{"formula": "rhombohedral Li3GeSe3", "sg": "No. 148", "case": "(02-21) slab", "xc": "ML-r²SCAN+rVV10", "ionization potential [eV]": 5.17}